Estimates for ideal, clean interfaces

At the ML-predicted r2SCAN+rVV10 level, γ-Ni(110) on a tetragonal bismuth oxychloride (001) substrate (remark: this method failed a lab check: work of separation) shows a work per unit area to separate the interface into two free surfaces of 0.9 J/m^2.

At the ML-predicted r2SCAN+rVV10 level, trigonal magnesium bromide (0001) on a cubic boron arsenide (111)A substrate shows a work per unit area to separate the interface into two free surfaces of 0.2 J/m^2.